Estimated by a model fitted to DFT

1. rock-salt titanium(IV) carbide, vacancy-mediated O diffusion on the C sublattice: ML-r2SCAN migration barrier 3.79 eV
2. bixbyite yttrium sesquioxide, interstitial B (B_i) diffusion, q = +3: surrogate HSE06 migration barrier 2.11 eV
3. rock-salt titanium(III) nitride, vacancy-mediated F diffusion on the Ti sublattice: ML-r2SCAN migration barrier 3.39 eV
4. 4H-carborundum, vacancy-mediated Lu diffusion on the C sublattice, q = +1: estimated r2SCAN migration barrier 5.97 eV
5. bulk 2H-tungsten(IV) selenide, interstitial S (S_i) diffusion, q = +2: surrogate r2SCAN migration barrier 1.36 eV
6. polar orthorhombic hafnium(IV) oxide, interstitial Sr (Sr_i) diffusion, q = +2: ML-predicted r2SCAN migration barrier 2.13 eV
7. bixbyite diindium trioxide, interstitial N (N_i) diffusion, q = +1: surrogate r2SCAN migration barrier 1.72 eV
8. zinc-blende gallium monoarsenide, interstitial Si (Si_i) diffusion, q = +4: estimated HSE06 migration barrier 1.74 eV